Estimates, from a fitted model

For each compound: ML-estimated band gap [electron-volts]; ML-estimated mean atomic volume [Å³]; ML-estimated thermal conductivity [W m⁻¹ K⁻¹]; ML-estimated highest zone-centre phonon frequency [meV]
V5Hf2Rb3O18 | 2.91, 17.2, 1.92, 120
SnHfTe4 | 0.40, 31, 0.98, 24
LaOI0.25Br0.75 | 5.09, 23, 2.73, 60
GeTlSe2 | 1.45, 28, 0.65, 32
Mg6In2Hg3Se5S7 | 2.10, 25, 1.20, 47
NaLa0.02Y0.98S2 | 3.95, 23, 3.65, 35
FeBa2SbO6 | 2.13, 13.4, 4.79, 89
YCu3O3 | 2.30, 12.9, 1.60, 79